Neural-network predictions for known or invented materials

| Compound | Theory | Remark | Electron barrier [eV] |
|---|---|---|---|
| Au(111) contact on InI(010) | ML-r2SCAN+rVV10 with HSE06 band edges | this method failed a lab check | 0.96 |
| Pm-3m Ba3SnO(100) on Fm-3m MgO(100) | ML-r2SCAN+rVV10 with HSE06 band edges | this method failed a lab check | 3.12 |
| P63/mmc ZrNi3(0001) on F-43m AlSb(111)B | ML-r2SCAN+rVV10 with HSE06 band edges | this method failed a lab check | 1.07 |
| monoclinic MoO2(10-1) contact on SiO2(101) (I-42d) | ML-r2SCAN+rVV10 with HSE06 band edges | this method failed a lab check | 3.71 |
| FeB(110) contact on ZnTiO3(10-14) | ML-r2SCAN+rVV10 with HSE06 band edges | this method failed a lab check | 1.33 |
| Fd-3m Fe3O4(111) on Pbam PbZrO3(001) | ML-r2SCAN+rVV10 with HSE06 band edges | this method failed a lab check | 0.86 |
| Fm-3m Ir(111) on Pnma MoO3(100) | ML-r2SCAN+rVV10 with HSE06 band edges | this method failed a lab check | 0.24 |
| Nb3B4(101) contact on Ba3TiS5(001) | ML-r2SCAN+rVV10 with HSE06 band edges | this method failed a lab check | 0.44 |
| NdGa2(0001) contact on ferroelectric orthorhombic ZrO2(100) | ML-r2SCAN+rVV10 with HSE06 band edges | this method failed a lab check; 4f levels left out | 0.81 |
| Pt(100) contact on WSe2(0001) | ML-r2SCAN+rVV10 with HSE06 band edges | this method failed a lab check | 0.85 |
| YSb(100) contact on Cu2HgSiSe4(010) | ML-r2SCAN+rVV10 with HSE06 band edges | this method failed a lab check | 0.05 |
| WB2(0001) contact on CaAgP(10-10) | ML-r2SCAN+rVV10 with HSE06 band edges | this method failed a lab check | -0.13 |
| TiSb2(101) contact on Ag2BaS2(10-11) | ML-r2SCAN+rVV10 with HSE06 band edges | this method failed a lab check | 0.44 |
| fcc Co(100) contact on LaCuO2(01-12) | ML-r2SCAN+rVV10 with HSE06 band edges | this method failed a lab check | 1.50 |
| Pt(100) contact on Zn3P2(001) | ML-r2SCAN+rVV10 with HSE06 band edges | this method failed a lab check | 0.81 |
| ZrB2(10-11) contact on BaO(100) | ML-r2SCAN+rVV10 with HSE06 band edges | this method failed a lab check | 0.54 |
| Au(100) contact on Bi2Te2Se(0001) | ML-r2SCAN+rVV10 with HSE06 band edges | this method failed a lab check | -0.70 |
| NbAs2(10-1) contact on Ba3TiSe5(001) (I4/mcm) | ML-r2SCAN+rVV10 with HSE06 band edges | this method failed a lab check | 1.00 |
| CoSn2(110) contact on SrCaSi(001) | ML-r2SCAN+rVV10 with HSE06 band edges | this method failed a lab check | 0.51 |
| Pd3B(010) contact on BaO(100) | ML-r2SCAN+rVV10 with HSE06 band edges | this method failed a lab check | 1.26 |
| Hf3Si2(100) contact on NiO(100) | ML-r2SCAN+rVV10 with HSE06 band edges | this method failed a lab check | 2.29 |
| P4/mmm MnGa(101) on Fm-3m MgO(100) | ML-r2SCAN+rVV10 with HSE06 band edges | this method failed a lab check | 3.64 |
| CoSn2(101) contact on TlCl(100) | ML-r2SCAN+rVV10 with HSE06 band edges | this method failed a lab check | 0.91 |
| Fm-3m Cu(100) on P-3m1 SrZn2P2(0001) | ML-r2SCAN+rVV10 with HSE06 band edges | this method failed a lab check | 0.65 |